Rh(111)/monolayer WSi₂N₄ contact by ML-r2SCAN+rVV10 -> unrelaxed W_sep 0.54 J m⁻²
K₂LaAcTe₄ [P2/m, monoclinic], interstitial actinium (Acᵢ) diffusion, ion charge: 1, path: the easiest by ML-r2SCAN+rVV10 on a learned potential's paths -> migration energy 1.02 eV
CaRhPd₂B [P4/mmm, tetragonal] by ML-r²SCAN -> bare plasma frequency ωpl 2.28 eV
Mo₉S₂₆ [Cm, monoclinic], at a temperature of 300 K by ML-r2SCAN+rVV10 -> isotopically pure κph 9.2 W/(m K)
LiTeCN [R3m, rhombohedral], In_Te by ML-HSE06 (remark: further charges may be stable) -> (−/0) level relative to the valence band maximum 1.59 eV
Rb₈Tl₁₁ [R-3c, rhombohedral] by ML-r²SCAN -> shear elastic modulus 6.4 GPa
orthorhombic GdScO₃ by ML-r²SCAN -> me* 6.0 m0
Tm₃Tl₉FeSi₂Ru [P6₃/mmc, hexagonal] by ML-r²SCAN -> shear elastic modulus 19.2 GPa
Mo2SeS3 [P3m1] by ML-r2SCAN and r2SCAN+rVV10 -> ε_inf 12.2
GaAs [F-43m, cubic], (110) slab by ML-r²SCAN -> DFT-r2SCAN adsorption energy of atomic hydrogen 0.68 eV
In [I4/mmm], dilute Sc solute by ML-r²SCAN -> enthalpy of solution from the pure element -0.90 eV
La5Mn6Al2NiAg4 [P1], neutral La vacancy, La-rich by ML-r²SCAN -> defect formation enthalpy ΔHf 2.40 eV
NbV₂WC₂N₂ [R-3m, rhombohedral] by ML-PBEsol + spin-orbit coupling -> electrical resistivity at 300 K 37.5 μΩ·cm
Ni₅In [P6/mmm, hexagonal], (10-10) slab by ML-BEEF-vdW, on RPBE's structures -> BEEF-vdW oxygen adsorption energy E_ads 0.22 eV
Hg4SiSe6 [C222], (011) surface, from the bulk band edges by ML-r2SCAN+rVV10 -> VBM depth below vacuum 5.69 eV
In0.125Ga0.875Sb/In0.6875Al0.3125P0.5Sb0.5 on InP(110) by ML-HSE06 + spin-orbit coupling (remark: this method failed a lab check) -> conduction band offset Ec(In₀.₆₈₇₅Al₀.₃₁₂₅P₀.₅Sb₀.₅) − Ec(In₀.₁₂₅Ga₀.₈₇₅Sb) 0.07 eV
film of Al(111) on NaTaO₃(120) by ML-r2SCAN+rVV10 with HSE06 band edges -> Schottky barrier to the conduction band -0.17 eV
TiSe₂/monolayer MoSSe (Se side down) contact by ML-r2SCAN+rVV10 -> unrelaxed W_sep 0.28 J m⁻²
AlSb(001) covered by MoN by ML-r²SCAN -> interface energy -3.23 J m⁻²
film of PrMg(100) (Pm-3m) on Cs₂ZrCl₆(100) (Fm-3m), fit 4 by ML-r2SCAN+rVV10 with HSE06 band edges (remark: this method failed a lab check; 4f levels left out) -> Schottky barrier to the conduction band 0.49 eV
2L-YCuBr by ML-r2SCAN+rVV10 (remark: this method failed a lab check) -> reversible work of separation per unit interface area 0.248 J m⁻²
Si₂AsPCl₂ [P2₁, monoclinic], O_Cl by an ML model of the study of a defect (r2SCAN+rVV10, against HSE06's band edges, with one trapped carrier's self-interaction removed) (remark: further charges may be stable) -> defect formation energy (DFE) with EF at the center of the band gap, under defect-favoring growth conditions 1.72 eV
a-Y-Mg-O-N (cation ratio Y:Mg = 86:14, N/(N+O) = 0.49) by ML-r²SCAN (remark: a learned potential made the glass) -> static dielectric constant 20.5
Ba2Zr14Sb6Te4O53 [P3m1] by ML-r²SCAN -> me* 1.43 m0
Ba₂ZnAs₂ [Ibam, orthorhombic], (110) slab by ML-r2SCAN+D4 -> surface energy σ 0.56 J m⁻²
Si(110) covered by YIr, with segregated Ir by ML-r2SCAN with HSE06 band edges (remark: this method failed a lab check) -> Schottky barrier to the conduction band 0.48 eV
film of Mo(100) (Im-3m) on Ba₂ZnAs₂(010) (Ibam) by ML-r2SCAN+rVV10 with HSE06 band edges (remark: this method failed a lab check) -> Schottky barrier to the conduction band 0.14 eV
Pt₅S₄ [P2₁/c, monoclinic] by ML-r2SCAN+rVV10 -> formation energy from the elements -0.43 eV/atom
Ca₂PtGe [P2₁/m, monoclinic], (102) slab by ML-r²SCAN -> adsorption energy of H₂O calculated with the r²SCAN functional -0.85 eV
ZnO(000-1) covered by WN by ML-r2SCAN with HSE06 band edges (remark: this method failed a lab check) -> Schottky barrier to the conduction band 0.62 eV
RaSn7Se14O [Amm2] by ML-r2SCAN+rVV10 -> bulk modulus K 27.7 GPa
amorphous Ca55Se45 oxynitride with 31% N by ML-r²SCAN (remark: a learned potential made the glass) -> static dielectric constant 12.0